Estimates for ideal, clean interfaces

We ran estimated r2SCAN+rVV10 on ZrS3(001)/zinc-blende BN(110) and found that its interface separation energy is 0.4 J/m2.
We ran estimated r2SCAN+rVV10 on MgTe2(100)/TiS3(10-1) and found that its interface separation energy is 0.3 J/m2.
When Re(0001)/CuInSe2(101) is calculated with estimated r2SCAN+rVV10 (remark: this method failed a lab check: work of separation), the interface separation energy is 1.8 J/m2.
We ran estimated r2SCAN+rVV10 on Co2MnSi(110)/CuInS2(101) (remark: this method failed a lab check: work of separation) and found that its interface separation energy is 1.7 J/m2.
When Pd3Sn(110)/Bi2O2Te(103) is calculated with estimated r2SCAN+rVV10 (remark: this method failed a lab check: work of separation), the interface separation energy is 1.7 J/m2.
When CoPt(101)/Ti2AlN(0001) is calculated with estimated r2SCAN+rVV10, the interface separation energy is 5.5 J/m2.
When BaNiO3(10-10)/CeO2(111) is calculated with estimated r2SCAN+rVV10, the interface separation energy is 0.5 J/m2.
When R-3m MoB2(10-14) on P63/m Si3N4(10-10) is calculated with estimated r2SCAN+rVV10 (remark: this method failed a lab check: work of separation), the interface separation energy is 3.1 J/m2.
When TiRu(111)/BaF2(111) is calculated with estimated r2SCAN+rVV10 (remark: this method failed a lab check: work of separation), the interface separation energy is 1.7 J/m2.
When R32 Ni3Se2(10-11) on Pnma ThS2(001) is calculated with estimated r2SCAN+rVV10 (remark: this method failed a lab check: work of separation), the interface separation energy is 0.8 J/m2.
We ran estimated r2SCAN+rVV10 on CuAu(101) on YF3(001) (β-YF3 structure) (remark: this method failed a lab check: a work of adhesion's change between two substrates) and found that its work of interfacial separation per unit area is 0.6 J/m2.
We ran estimated r2SCAN+rVV10 on TiGe2(111)/Nb2Se(001) and found that its interface separation energy is 1 J/m2.
When Pm-3m KHgF3(110) on Pnma GdScO3(001) is calculated with estimated r2SCAN+rVV10, the interface separation energy is 2.3 J/m2.
When Y2C(0001)/RhTe(10-11) is calculated with estimated r2SCAN+rVV10, the interface separation energy is 2.8 J/m2.
We ran estimated r2SCAN+rVV10 on ZrTe2(0001)/Pb(111) and found that its interface separation energy is 0.6 J/m2.
We ran estimated r2SCAN+rVV10 on TaMoN(001)/Ba3Nb2O8(0001) (remark: this method failed a lab check: work of separation) and found that its interface separation energy is 0.4 J/m2.
When P-6m2 InSe(0001) on P-3m1 MgBr2(0001) is calculated with estimated r2SCAN+rVV10, the interface separation energy is 0.2 J/m2.
When TiB(001)/Cr3C2(001) is calculated with estimated r2SCAN+rVV10, the interface separation energy is 5 J/m2.
When Cu6Sn5(001)/Rh(110) is calculated with estimated r2SCAN+rVV10, the interface separation energy is 3.8 J/m2.
We ran estimated r2SCAN+rVV10 on As(0001)/Ru7B3(0001) and found that its interface separation energy is 2.7 J/m2.
When TbZn(110)/HgPo(100) is calculated with estimated r2SCAN+rVV10, the interface separation energy is 1.9 J/m2.
We ran estimated r2SCAN+rVV10 on Al3Sc(111) on TiO2(100) (rutile structure) (remark: this method failed a lab check: a work of adhesion's change between two substrates) and found that its work of interfacial separation per unit area is 1.2 J/m2.
When Pnma NiGe(101) on Cmcm TiSi2(021) is calculated with estimated r2SCAN+rVV10, the interface separation energy is 3 J/m2.
We ran estimated r2SCAN+rVV10 on ScF3(100)/LiOH(001) and found that its interface separation energy is 0.1 J/m2.
When tetragonal MoO2(101)/Cr2AlC(0001) is calculated with estimated r2SCAN+rVV10, the interface separation energy is 3.6 J/m2.
We ran estimated r2SCAN+rVV10 on La(001) on LaGaO3(100) (orthorhombic perovskite structure) (remark: this method failed a lab check: a work of adhesion's change between two substrates) and found that its work of interfacial separation per unit area is 2.2 J/m2.
We ran estimated r2SCAN+rVV10 on TiSi2(010) [Cmcm]/SrSi6N8(010) (remark: this method failed a lab check: work of separation) and found that its interface separation energy is 2.5 J/m2.
When Na(110)/NbGa3(101) is calculated with estimated r2SCAN+rVV10, the interface separation energy is 1.4 J/m2.
We ran estimated r2SCAN+rVV10 on BaNbO3(111)/LuIr2(111) and found that its interface separation energy is 3.1 J/m2.
We ran estimated r2SCAN+rVV10 on CaGeN2(001)/PdS2(001) and found that its interface separation energy is 1.5 J/m2.
When Pm(0001)/TaIrTe4(001) is calculated with estimated r2SCAN+rVV10, the interface separation energy is 2 J/m2.
We ran estimated r2SCAN+rVV10 on SmRh(111)/In6WO12(0001) (remark: this method failed a lab check: work of separation) and found that its interface separation energy is 2.5 J/m2.